Estimates, from a fitted model

For each compound: ML-estimated atomic volume [Å³]; ML-estimated formation enthalpy per atom [eV/atom]
Hg5Sb4Br2O12 | 17.18 -1.08
Nb3As3F22 | 15.72 -2.66
Na2Er2B2SO10 | 11.64 -2.83
K6Na8Sn5Hg3O20 | 16.00 -1.68
La3Nb2P6 | 22.0 -1.32
KPt2O3 | 16.31 -0.89
PSO4 | 13.55 -1.75
Y3IO3F8 | 13.98 -3.44
Te20H10F7NO6S4 | 20.2 -0.61
MgAl | 19.65 -0.03
KTmO2 | 15.56 -3.14
AgIn0.06C4.94N6H3 | 12.56 0.31
Co6B5Cl3O15 [P63/m] | 11.70 -1.78
MgK4Pt2Br14 | 30.4 -1.19
VCl5 | 26.2 -1.08
cubic Tl2AgRhF6 [Fm-3m, cubic] | 16.03 -1.71